Neural-network predictions for known or invented materials (not simulated directly):

At the ML-r2SCAN+rVV10 level, HgZnSe₂ (No. 160) (remark: without LO-TO splitting) shows a maximum zone-center phonon frequency (no LO-TO splitting) of 211 1/cm. At the ML-r2SCAN+rVV10 level, ZnLaInSe₃ (No. 63) (remark: without LO-TO splitting) shows a maximum zone-center phonon frequency (no LO-TO splitting) of 219 1/cm. According to ML-r2SCAN meta-GGA, TaTi₂VBi₂O₁₂ (No. 174) (remark: without LO-TO splitting) has a maximum zone-center phonon frequency (no LO-TO splitting) of 928 1/cm. At the ML-r2SCAN+rVV10 level, RuPoBr₆ (No. 5) (remark: without LO-TO splitting) shows a maximum zone-center phonon frequency (no LO-TO splitting) of 226 1/cm. At the ML-r2SCAN+rVV10 level, Ag₂NpBr₆ (No. 162) (remark: without LO-TO splitting) shows a maximum zone-center phonon frequency (no LO-TO splitting) of 192 1/cm. At the ML-r2SCAN meta-GGA level, Cs3V2GaSiO12 (Cm) (remark: without LO-TO splitting) shows a maximum zone-center phonon frequency (no LO-TO splitting) of 1131 1/cm. According to ML-r2SCAN+rVV10, digallium pentatelluride (No. 12) (remark: without LO-TO splitting) has a maximum zone-center phonon frequency (no LO-TO splitting) of 253 1/cm. According to ML-r2SCAN+rVV10, BaBi₂MgTe₄ (No. 10) (remark: without LO-TO splitting) has a maximum zone-center phonon frequency (no LO-TO splitting) of 182 1/cm.